Crystal  Symmetry  System  Theory  Remark  Result
hexagonal Eu<sub>4</sub>OCl<sub>6</sub>  P6<sub>3</sub>mc  V<sub>Eu</sub> migration, ion charge: 2, path: the easiest  ML-r2SCAN+rVV10 on a learned potential's paths  -  E<sub>mig</sub> 1.7 eV
PbSnO3/KNbO3 on BiScO3(001)  -  -  an ML model of a dielectric-dependent hybrid + SOC  this method failed a lab check  conduction band offset of KNbO<sub>3</sub> with respect to PbSnO<sub>3</sub> -0.6 eV
orthorhombic Y<sub>7</sub>Ca<sub>4</sub>CN<sub>2</sub>O<sub>8</sub>  Pnma  -  ML-r²SCAN  -  formation enthalpy -2.7 eV atom⁻¹
Cs2CaI3Br  Immm  -  ML-r2SCAN+rVV10  -  effective mass of holes 2.3 mₑ
tetragonal Zn<sub>4</sub>CsP<sub>3</sub>  P4/mmm  -  ML-r2SCAN+rVV10  -  isotopically pure average lattice thermal conductivity at 300 K (r2SCAN, BTE) 2.5 W m⁻¹ K⁻¹
P6222 NbGe2(0001) on P213 RuSi(110)  -  -  ML-r2SCAN+rVV10 with HSE06 band edges  this method failed a lab check  Schottky barrier height for electrons 0.4 eV
La4Al4Cu2Ge2Pd  P4/mmm  -  ML-r²SCAN  -  incompressibility 76 GPa
Pnma NiSi (001) grown on P4/nmm SrHCl (001), fit 2  -  -  ML-r2SCAN+rVV10  this method failed a lab check  work of separation per unit area 0.4 J/m^2